Machine-learning estimates, not calculations

surrogate HSE06 hybrid DFT run on monoclinic HfO2, complex formed by nitrogen at an interstitial site and fluorine at an interstitial site finished: binding energy (positive if they attract) (F_i(0) + N_i(+2) → F_i–N_i(+2)) = 1.42 eV
ML-HSE06 hybrid DFT run on alpha-quartz SiO2, complex formed by carbon at an interstitial site and a tin-for-silicon substitution finished: binding energy (positive if they attract) (Sn_Si(0) + C_i(-1) → Sn_Si–C_i(-1)) = 1.48 eV